Estimated by a model fitted to DFT

a film of L12 NbRh₃(100) on cubic niobium carbide (100) was studied in ML-predicted r2SCAN+rVV10, where its ideal work of separation (W_sep) equals 3.67 J m-2.